Within ML-r2SCAN, a neutral Ge vacancy in Ti5CuGe3 [P63/mcm] (Ge-rich) is found to have a change of net moment of 0.00 μB. Within ML-r2SCAN, a neutral missing Mo atom in Mo3RhC [#115] (Mo-rich) is found to have a change of net moment of 0.00 μB. A neutral missing C atom in perovskite Ti3AlC (C-rich) was studied in ML-r2SCAN, where its change of net moment equals 0.00 μB. Within ML-r2SCAN, a neutral missing Pt atom in Ba4Pt3O10 [#14] (Pt-rich) is found to have a change of net moment of 2.38 μB. A neutral missing La atom in La3Ag [#62] (La-rich) was studied in ML-r2SCAN, where its change of net moment equals 0.01 μB. A neutral missing C atom in Ga5As9C4S21 [#5] (C-rich) was studied in ML-r2SCAN+rVV10, where its change of net moment equals 0.04 μB. Within ML-r2SCAN, a neutral missing Nb atom in Nb5InSb2 [#140] (Nb-rich) is found to have a change of net moment of 0.00 μB. A neutral missing O atom in U2O5 [#55] (O-rich) was studied in ML-r2SCAN+U, where its change of net moment equals 1.23 μB. Within ML-r2SCAN+rVV10, a neutral S vacancy in NaLiMgS2 [P3m1] (S-rich) is found to have a change of net moment of 0.00 μB. Within ML-r2SCAN, a neutral Mn vacancy in MnSi [Pm-3m] (Mn-rich) is found to have a change of net moment of -0.85 μB. Within ML-r2SCAN, a neutral missing Se atom in YAl4Ag3SeO8 [#2] (Se-rich) is found to have a change of net moment of -0.01 μB. Within ML-r2SCAN, a neutral missing Sc atom in ScSi2 [#180] (Sc-rich) is found to have a change of net moment of 0.00 μB.